Estimates for ideal, clean interfaces

Rb2PtCl6(111)/Cs2O(0001); ML-estimated r2SCAN+rVV10; work of separation W_sep: 0.48 J/m²
Ce(111)/orthorhombic perovskite-structured NaTaO3(120) stack; ML-estimated r2SCAN+rVV10 (remark: this method failed a lab check: a work of adhesion's change between two substrates); work of separation W_sep: 1.89 J/m²